formula, functional, remark, E [GPa]
amorphous Al₀.₂₁Se₀.₇₃S₀.₀₆, ML-r2SCAN+rVV10, a learned potential made the glass, 18.4
amorphous silicon lanthanum oxide (La/(Si+La) = 0.14), ML-r2SCAN+rVV10, a learned potential made the glass, 64
Co₀.₈₄Zr₀.₁₃P₀.₀₃ glass, ML-r²SCAN, a learned potential made the glass; the modulus is about 15% above a fully relaxed glass's, 145
amorphous Al₀.₆₄Na₀.₃₆O₁.₁₄, ML-r2SCAN+rVV10, a learned potential made the glass, 87
amorphous Sb70Zn30 oxide, ML-r2SCAN+rVV10, a learned potential made the glass, 90
amorphous Ti₀.₀₉Ta₀.₀₉P₀.₈₂, ML-r²SCAN, a learned potential made the glass; the modulus is about 15% above a fully relaxed glass's, 76
amorphous Al₀.₄Hf₀.₃₉Y₀.₂₁O₁.₇, ML-r2SCAN+rVV10, a learned potential made the glass, 140
amorphous Ga₀.₃₅Si₀.₂₅Te₀.₂₁In₀.₁₉O₁.₇₃, ML-r2SCAN+rVV10, a learned potential made the glass, 73
"amorphous niobium silicon oxynitride (Si/(Nb+Si) = 0.34, N/(N+O) = 0.51)", ML-r2SCAN+rVV10, a learned potential made the glass, 130
"amorphous Si–C (41 at.% Si and 59 at.% C, 2.292 g/cc)", ML-r2SCAN+rVV10, a learned potential made the glass, 189
amorphous As₀.₁₅Sb₀.₂₇Te₀.₄S₀.₁₈, ML-r2SCAN+rVV10, a learned potential made the glass, 20.4
amorphous tantalum oxynitride (N/(N+O) = 0.5), ML-r2SCAN+rVV10, a learned potential made the glass, 138
amorphous Ge₀.₃₃Si₀.₃₇Te₀.₀₅S₀.₂₅, ML-r2SCAN+rVV10, a learned potential made the glass, 62
amorphous Sn₀.₄₈Si₀.₂₉In₀.₂₃O₁.₈₉, ML-r2SCAN+rVV10, a learned potential made the glass, 100
amorphous Te₀.₄₈Al₀.₄Ti₀.₁₂O₁.₈, ML-r2SCAN+rVV10, a learned potential made the glass, 70
amorphous Ta₀.₆₁Si₀.₃₉O₂.₃, ML-r2SCAN+rVV10, a learned potential made the glass, 78